Predictions of a model fitted to DFT for materials that may not exist (not simulated directly).

Within ML-r²SCAN+rVV10, an In(001) contact to ZrNCl monolayer is found to have a unrelaxed work of separation of 0.3 J/m².
Eu4OBr6 (space group P63mc) was studied in ML-r²SCAN+rVV10, where its predicted band gap equals 1.1 eV.
Within ML-r²SCAN+rVV10, a Pt(110) contact to GaS monolayer is found to have a unrelaxed work of separation of 1.3 J/m².
Within ML-r²SCAN+rVV10 with HSE06 band edges, the hexagonal WS₂(0001)/rhombohedral ZnPtF₆(011̄2) interface is found to have a valence offset (film less substrate) of 3.8 eV.
Mg₂Cu₂Ni₃Au₂ (101) (space group P1̄) was studied in ML-DFT-r2SCAN, where its surface energy equals 1.4 J/m².
Within ML-r²SCAN+rVV10, glassy HfO₂-ZrO₂-Ta₂O₅-Nb₂O₅ (molar ratio 38.3:38.3:16.7:6.8) (remark: a learned potential made the glass) is found to have a Young's modulus of 120 GPa.
rhombohedral CaPtF₆(112̄0) on top of antifluorite Rh₂P(110), coincidence cell 2 was studied in ML-r²SCAN+rVV10 (remark: this method failed a lab check), where its work of separation equals 1.0 J/m².
Mg₃Cd₃Hg₆Se₄S₈ (space group Imm2) was studied in ML-r²SCAN+rVV10, where its hole mass equals 0.9 m_e.
Within ML-DFT-PBEsol, ZnBi₈Pd₅Pt₃Rh (space group P4/n) is found to have a phonon-limited resistivity at 300 K of 31 μΩ cm.
Within ML-DFT-r2SCAN, the a-SiO₂/a-HfO₂ interface with P–Ce oxide interlayer (cation ratio 50:50) (remark: a learned potential made the glass; this method failed a lab check; the HfO2 is largely crystalline) is found to have a threshold shift of -0.59 V.
Within ML-r²SCAN+rVV10, RuAl(110) on bixbyite-type In₂O₃(110) (remark: this method failed a lab check) is found to have a work of separation of 2.0 J/m².
Within ML-r²SCAN+rVV10, the (100) surface of Ru3Ta2W5 (space group I-43m) is found to have a surface energy of 3.5 J/m².
Within ML-DFT-HSE06, BeGa₂O₄ (space group P6₃) is found to have an electronic permittivity of 3.1.
Within ML-DFT-r2SCAN, HfW on amorphous ZrO2 (remark: a learned potential made the glass; this method failed a lab check) is found to have an effective work function of 3.7 eV.
Rh₃Au₂Al₄ (space group I4/mmm) was studied in ML-DFT-r2SCAN, where its predicted band gap equals 0.0 eV.
Er3Si5 on AlN(0001) was studied in ML-r²SCAN with HSE06 band edges (remark: this method failed a lab check; 4f levels left out), where its electron barrier equals 2.6 eV.